Estimates for ideal, clean interfaces

With ML-estimated r²SCAN+rVV10, we obtain for R-3c Ni3C(01-12) on P63/mmc Zr(0001) an interface separation energy of 4.61 J/m2.
With ML-estimated r²SCAN+rVV10, we obtain for Ti3InN(110) [Pm-3m]/Mo2C(010) [Pbcn] an interface separation energy of 4.91 J/m2.
Calculations on LaGaO3(100) [Pnma]/WS2(0001) [P6_3/mmc] with ML-estimated r²SCAN+rVV10 yield an interface separation energy of 0.39 J/m2.
With ML-estimated r²SCAN+rVV10, we obtain for the interface between Pb(111) and thortveitite-type Y2Si2O7(110) (remark: this method failed a lab check: a work of adhesion's change between two substrates) a work of interfacial separation per unit area of 0.46 J/m2.
Calculations on ZnAl2O4(110) [Fd-3m]/Sb2Se3(100) [Pnma] with ML-estimated r²SCAN+rVV10 yield an interface separation energy of 0.65 J/m2.
Calculations on P4/mmm TiAlN2(001) [rock salt (100)] on I41/amd Mo2N(001) with ML-estimated r²SCAN+rVV10 yield an interface separation energy of 4.7 J/m2.
With ML-estimated r²SCAN+rVV10, we obtain for the interface between Pd(001) and fluorite-type SrF2(110) (remark: this method failed a lab check: a work of adhesion's change between two substrates) a work of interfacial separation per unit area of 0.64 J/m2.
Calculations on TaSi2(10-10) [P6_422]/HfSiS(001) [P4/nmm] with ML-estimated r²SCAN+rVV10 yield an interface separation energy of 1.47 J/m2.
With ML-estimated r²SCAN+rVV10, we obtain for Nb3B2(100) [P4/mbm]/FeAl6(001) [Cmcm] an interface separation energy of 3.74 J/m2.
Calculations on Cu3Al(100) [Pmmn]/LaZn5(10-10) [P6/mmm] with ML-estimated r²SCAN+rVV10 yield an interface separation energy of 2.4 J/m2.
With ML-estimated r²SCAN+rVV10, we obtain for Ru5Si3(010) [Pbam]/Ti3InN(100) [Pm-3m] an interface separation energy of 4.09 J/m2.
With ML-estimated r²SCAN+rVV10, we obtain for TaIrTe4(001) [Pmn2_1]/Cu3PSe4(010) [Pmn2_1] (remark: this method failed a lab check: work of separation) an interface separation energy of 0.41 J/m2.
With ML-estimated r²SCAN+rVV10, we obtain for V3B2(100) [P4/mbm]/CsF(100) [Fm-3m] (remark: this method failed a lab check: work of separation) an interface separation energy of 0.87 J/m2.
Calculations on HfH2(101) [I4/mmm]/Sb2S3(100) [Pnma] with ML-estimated r²SCAN+rVV10 (remark: this method failed a lab check: work of separation) yield an interface separation energy of 0.81 J/m2.
With ML-estimated r²SCAN+rVV10, we obtain for W(100) [Pm-3n]/Ti3InN(100) [Pm-3m] an interface separation energy of 4.78 J/m2.
Calculations on Ti3O(0001) [P-31c]/Ta2C(0001) [P-3m1] with ML-estimated r²SCAN+rVV10 yield an interface separation energy of 5.22 J/m2.